Surrogate-model predictions

| compound | method | work of separation [J/m²] |
|---|---|---|
| hexagonal TaS2(0001)/orthorhombic YGe3(010) junction | ML-predicted r2SCAN+rVV10 | 2.67 |